Rough figures, taken from calculations and perturbed at random.

Here the association energy (B_Si⁻ + O_N⁺ -> (B_Si-O_N)⁰, energy cost of separating the pair) for B on Si's site next to O on N's site in beta-Si3N4 (P63/m) is given by approximate HSE06 as about 1.6 eV.
Note on an Al(100) contact to ML MoTe2: rigid work of separation with approximate r²SCAN+rVV10 is about 0.32 J/m².
Modelling a vertical WSTe/phosphorene heterostructure of monolayers with approximate r²SCAN+rVV10 with HSE06 band edges, one finds that the CBO (top layer relative to the bottom layer) is about 0.91 eV.
Question: For the (La_Al + Ca_Al) complex in α-Al2O3 (R-3c), what is the acceptor ionization energy (0/-) in approximate HSE06? Answer: about 1.31 eV.
Evaluating the association energy (neutral defects, energy cost of separating the pair) for the (Y_Zr + Y_Zr) complex in zircon (ZrSiO4) with approximate HSE06 gives about 0.76 eV.
